## AlFeGe₅O₁₃ [P-1]
ML-r2SCAN+rVV10 results
K0: 235 GPa

## Sr₄H₁₁C₈N₃ [P-1]
ML-r2SCAN+rVV10 results
K0: 35 GPa

## Ge₃Rh₅ [Pbam]
ML-PBEsol results
K0: 216 GPa

## HfNi₅Pt₃Rh₃ [Pnma]
ML-r2SCAN results
K0: 224 GPa